Machine-learning estimates for known or invented materials

With ML-r²SCAN, we obtain for Mg$_{2}$IrAgZn$_{4}$ (space group No. 69) a reflectance at a wavelength of 633 nm of 62.0 %.
With ML-r²SCAN, we obtain for Sr$_{2}$Cu$_{4}$NAs$_{3}$ (space group No. 115) a C$_{12}$ of 59 GPa.
Calculations on AgTiWO$_{6}$ (space group No. 15) with ML-r²SCAN yield a m*$_{DOS}$ (electrons) of 3.9 m_e.
With ML-r²SCAN, we obtain for La$_{3}$Re$_{2}$Rh$_{3}$ (space group No. 87) an E$_{coh}$ of 5.90 eV/atom.